Machine-learning estimates (not calculations)

Ge6Bi2As [P-62m]
functional: ML-DFT (r2SCAN)
absorptive part ε2 of the interband dielectric function averaged from 800 to 2500 nm: 54.1

tetragonal Re5Ga10V15As4N6 [P4/mmm]
functional: ML-DFT (r2SCAN)
modulus of elasticity: 255 GPa

Ti2NbV6Cr2Te12 [Pm]
functional: ML-DFT (r2SCAN)
elastic constant C12: 32 GPa

Dy3O4F [R-3m]
functional: ML-r2SCAN shifted to the HSE06 gap
static refractive index n(0): 1.92

hexagonal ZnIrMgSi [P63mc]
functional: ML-DFT (r2SCAN)
net spin moment: 0.000 Bohr magnetons per atom

monoclinic Ti2FrF7 [P2/c]
functional: ML-r2SCAN+U+rVV10
⟨ωph⟩: 264 cm-1

orthorhombic silicon(IV) oxide [C2221], N_O
functional: ML-r2SCAN with HSE06 band edges
remark: further charges may be stable
(0/-) CTL below the CBM: 3.78 eV

rhombohedral LaVO3 [R-3c]
functional: ML-PBEsol+U
total infrared intensity: 5838 km/mol